Surrogate-model predictions

At the estimated r²SCAN+rVV10 level, Pnma CuSbS$_2$(001)/Fm$\bar{3}$m PbF$_2$(111) shows a work of separation (WoS) of 0.36 J/m^2.
According to estimated r²SCAN+rVV10, P6/mmm ZrB2(0001) on I-42d AgInSe2(103) (remark: this method failed a lab check: work of separation) has a work of separation (WoS) of 2.96 J/m^2.
At the estimated r²SCAN+rVV10 level, I4/mcm Hf$_2$Si(001)/I4/mmm CaO$_2$(001) (remark: this method failed a lab check: work of separation) shows a work of separation (WoS) of 9.52 J/m^2.
According to estimated r²SCAN+rVV10, P6$_3$/mmc TaS$_2$(0001)/P$\bar{6}$m2 WN(10$\bar{1}$0) has a work of separation (WoS) of 0.72 J/m^2.